SiBiSb (#7); ML-r²SCAN+rVV10; wavelength at the reflectance minimum: 589 nm